compound	symmetry	system	functional	remark	result
Al0.4375Ga0.5625As0.5625P0.4375/In0.5Al0.125Ga0.375As on Al0.25Ga0.75P(001)	-	-	ML-HSE06 + spin-orbit coupling	this method failed a lab check	conduction band lineup (In$_{0.5}$Al$_{0.125}$Ga$_{0.375}$As measured from Al$_{0.4375}$Ga$_{0.5625}$As$_{0.5625}$P$_{0.4375}$) -0.30 eV
Zn2FeSbS6	Cc	-	ML-r²SCANh	-	static k value 11.1
monoclinic In3 S6 Sb2 Se3 Te1	#11	-	ML-DFT (r2SCAN)	-	predicted bandgap 0.00 eV
Ba2Pb3O8	C2/m	-	ML-DFT (r2SCAN)	-	clamped-ion permittivity ε$_{∞}$ computed with the r2SCAN functional 4.26
SnO(001) with a CuPd(110) overlayer	-	-	ML-r²SCAN+rVV10 with HSE06 band edges	-	φ$_{Bn}$ -0.18 eV
rhombohedral K1 Sc1 Se2	#166	-	ML-r²SCAN+rVV10	-	effective mass of holes 0.57 mₑ
cubic Al1 As8 Sc7(311) surface	#216	-	ML-r²SCAN+rVV10	-	E$_{surf}$ 1.04 J/m2
CsSmLu2CdSe6	P222	-	ML-DFT (r2SCAN)	-	K$_{0}$ 35.1 GPa
monolayer HfS2 on Ru(11-20)	-	-	ML-r²SCAN+rVV10 with HSE06 band edges	this method failed a lab check	φ$_{Bn}$ 0.63 eV
trigonal Ba2 Ca1 Ge2 O7	#156	Pb$_{Ge}$, growth conditions most conducive to defect formation	ML-r²SCAN with HSE06 band edges	further charges may be stable	defect formation energy with E$_{F}$ halfway between the VBM and CBM 1.19 eV
Zr–Nb–Y metallic glass (49 at.% Zr, 44 at.% Nb and 7 at.% Y)	-	-	ML-DFT (r2SCAN)	a learned potential made the glass	energy of formation from the elements 0.18 eV atom⁻¹
tetragonal Fe1 Hg2 Ti2	#139	neutral V$_{Hg}$, in the mercury-rich limit	ML-DFT (r2SCAN)	-	defect formation enthalpy ΔH$_{f}$ 0.84 eV
amorphous gallium zinc oxide (Zn/(Ga+Zn) = 0.04)	-	-	ML-r²SCAN+rVV10	a learned potential made the glass	energy of formation from the elements -1.99 eV atom⁻¹
LaAlO$_{3}$/AgNbO$_{3}$ grown on SrTiO$_{3}$(001)	-	-	an ML model of a dielectric-dependent hybrid + spin-orbit coupling	this method failed a lab check	conduction band lineup (AgNbO$_{3}$ measured from LaAlO$_{3}$) -2.46 eV
a-SiO$_{2}$/(Po,Ti)O$_{x}$/a-HfO$_{2}$ (Po:Ti = 50:50 in the interlayer)	-	-	ML-DFT (r2SCAN)	a learned potential made the glass; this method failed a lab check; the HfO2 is largely crystalline	gate threshold voltage shift -0.741 V
rhombohedral nitrogen (N)	#166	-	ML-r²SCAN+rVV10	-	α$_{V}$/3 at 300 K 32.5 ppm/K